Neural-network predictions for known or invented materials

Calculations on a-Ga₀.₇Nb₀.₃O₂ on InP with ML-r2SCAN with hybrid band edges (remark: a learned potential made the glass; this method failed a lab check) yield a conduction band step from the semiconductor to the insulator of 1.58 eV.
With ML-r2SCAN with hybrid band edges, we obtain for amorphous Y0.7Al0.3O0.91N0.39 on GaN (remark: a learned potential made the glass; this method failed a lab check) a conduction band step from the semiconductor to the insulator of 1.18 eV.
Calculations on a-Y₀.₆Hf₀.₄O₁.₇ on 4H-SiC with ML-r2SCAN with hybrid band edges (remark: a learned potential made the glass; this method failed a lab check) yield a conduction band step from the semiconductor to the insulator of 0.36 eV.
Calculations on amorphous Si0.8Dy0.2Se1.9 on monolayer WS2 with ML-r2SCAN with hybrid band edges (remark: a learned potential made the glass; this method failed a lab check; 4f levels left out) yield a conduction band step from the semiconductor to the insulator of 1.28 eV.
Calculations on a-Ta₂O₅ on Si₃Ge with ML-r2SCAN with hybrid band edges (remark: a learned potential made the glass; this method failed a lab check) yield a conduction band step from the semiconductor to the insulator of 0.79 eV.
With ML-r2SCAN with hybrid band edges, we obtain for amorphous Ti0.6Hf0.4O1.71N0.19 on 4H-SiC (remark: a learned potential made the glass; this method failed a lab check) a conduction band step from the semiconductor to the insulator of -0.36 eV.
With ML-r2SCAN with hybrid band edges, we obtain for a-Nd₀.₆Hf₀.₄O₁.₄₆N₀.₁₆ on SiGe (remark: a learned potential made the glass; this method failed a lab check; 4f levels left out) a conduction band step from the semiconductor to the insulator of 1.98 eV.
Calculations on a-Sc₀.₆Y₀.₄O₁.₅ on single-layer MoS₂ with ML-r2SCAN with hybrid band edges (remark: a learned potential made the glass; this method failed a lab check) yield a conduction band step from the semiconductor to the insulator of 3.25 eV.
With ML-r2SCAN with hybrid band edges, we obtain for a-Nb₀.₆Zr₀.₄O₂.₃ on GaN (remark: a learned potential made the glass; this method failed a lab check) a conduction band step from the semiconductor to the insulator of 0.90 eV.
With ML-r2SCAN with hybrid band edges, we obtain for a-Al₀.₅Mg₀.₅O₀.₉₁N₀.₃₉ on InGaAs₂ (remark: a learned potential made the glass; this method failed a lab check) a conduction band step from the semiconductor to the insulator of 2.26 eV.
Calculations on a-Al₀.₈Ca₀.₂O₁.₄ on InP with ML-r2SCAN with hybrid band edges (remark: a learned potential made the glass; this method failed a lab check) yield a conduction band step from the semiconductor to the insulator of 2.85 eV.
Calculations on a-ZrO₁.₄₅N₀.₃₆ on SiGe₃ with ML-r2SCAN with hybrid band edges (remark: a learned potential made the glass; this method failed a lab check) yield a conduction band step from the semiconductor to the insulator of 1.33 eV.
Calculations on a-Sm₂O₃ on Ge with ML-r2SCAN with hybrid band edges (remark: a learned potential made the glass; this method failed a lab check; 4f levels left out) yield a conduction band step from the semiconductor to the insulator of 2.30 eV.
Calculations on a-Lu₂Si₂O₇ on GaN with ML-r2SCAN with hybrid band edges (remark: a learned potential made the glass; this method failed a lab check) yield a conduction band step from the semiconductor to the insulator of 2.78 eV.
Calculations on a-Si₀.₆Ti₀.₄O₂ on Ge₇Sn with ML-r2SCAN with hybrid band edges (remark: a learned potential made the glass; this method failed a lab check) yield a conduction band step from the semiconductor to the insulator of 2.56 eV.
Calculations on a-Sc₀.₈Y₀.₂O₁.₅ on GaN with ML-r2SCAN with hybrid band edges (remark: a learned potential made the glass; this method failed a lab check) yield a conduction band step from the semiconductor to the insulator of 1.63 eV.
Calculations on a-Ho₀.₇Si₀.₃O₁.₆₅ on 4H-SiC with ML-r2SCAN with hybrid band edges (remark: a learned potential made the glass; this method failed a lab check; 4f levels left out) yield a conduction band step from the semiconductor to the insulator of 1.02 eV.
Calculations on a-Lu₀.₆Si₀.₄O₁.₇ on 3C-SiC with ML-r2SCAN with hybrid band edges (remark: a learned potential made the glass; this method failed a lab check) yield a conduction band step from the semiconductor to the insulator of 3.11 eV.
Calculations on a-Ge₀.₅Zn₀.₅O₁.₂₂Ho₀.₅₂ on GaN with ML-r2SCAN with hybrid band edges (remark: a learned potential made the glass; this method failed a lab check; 4f levels left out) yield a conduction band step from the semiconductor to the insulator of 0.47 eV.
With ML-r2SCAN with hybrid band edges, we obtain for a-Nb₀.₉Sr₀.₁O₁.₄₃N₀.₆₁ on GaN (remark: a learned potential made the glass; this method failed a lab check) a conduction band step from the semiconductor to the insulator of 0.34 eV.
With ML-r2SCAN with hybrid band edges, we obtain for a-SiO₁.₇₁N₀.₁₉ on GaN (remark: a learned potential made the glass; this method failed a lab check) a conduction band step from the semiconductor to the insulator of 3.82 eV.
With ML-r2SCAN with hybrid band edges, we obtain for a-Zr₀.₈Ti₀.₂O₂ on 4H-SiC (remark: a learned potential made the glass; this method failed a lab check) a conduction band step from the semiconductor to the insulator of 0.05 eV.
With ML-r2SCAN with hybrid band edges, we obtain for amorphous Ga0.8Si0.2O1.37N0.15 on Si (remark: a learned potential made the glass; this method failed a lab check) a conduction band step from the semiconductor to the insulator of -0.13 eV.
Calculations on a-Ge₀.₆Al₀.₄O₁.₈ on Ge with ML-r2SCAN with hybrid band edges (remark: a learned potential made the glass; this method failed a lab check) yield a conduction band step from the semiconductor to the insulator of 1.77 eV.
With ML-r2SCAN with hybrid band edges, we obtain for a-Sr₀.₆La₀.₄O₀.₈₇N₀.₂₂ on InGaAs₂ (remark: a learned potential made the glass; this method failed a lab check) a conduction band step from the semiconductor to the insulator of 1.44 eV.
Calculations on a-Ho₂O₃ on SiGe with ML-r2SCAN with hybrid band edges (remark: a learned potential made the glass; this method failed a lab check; 4f levels left out) yield a conduction band step from the semiconductor to the insulator of 1.87 eV.
Calculations on a-Sr₀.₆Be₀.₄O on 3C-SiC with ML-r2SCAN with hybrid band edges (remark: a learned potential made the glass; this method failed a lab check) yield a conduction band step from the semiconductor to the insulator of 2.62 eV.
Calculations on a-Al₀.₈La₀.₂O₁.₅ on Si with ML-r2SCAN with hybrid band edges (remark: a learned potential made the glass; this method failed a lab check) yield a conduction band step from the semiconductor to the insulator of 1.79 eV.
Calculations on a-Ta₀.₇Dy₀.₃O₂.₂ on single-layer MoSe₂ with ML-r2SCAN with hybrid band edges (remark: a learned potential made the glass; this method failed a lab check; 4f levels left out) yield a conduction band step from the semiconductor to the insulator of 1.25 eV.
Calculations on a-TmTaO₄ on GaN with ML-r2SCAN with hybrid band edges (remark: a learned potential made the glass; this method failed a lab check; 4f levels left out) yield a conduction band step from the semiconductor to the insulator of 1.60 eV.
With ML-r2SCAN with hybrid band edges, we obtain for a-Pr₀.₆Sc₀.₄O₁.₅ on single-layer WSe₂ (remark: a learned potential made the glass; this method failed a lab check; 4f levels left out) a conduction band step from the semiconductor to the insulator of 2.87 eV.
Calculations on a-Tb₀.₈Ta₀.₂O₁.₇ on GaN with ML-r2SCAN with hybrid band edges (remark: a learned potential made the glass; this method failed a lab check; 4f levels left out) yield a conduction band step from the semiconductor to the insulator of 1.57 eV.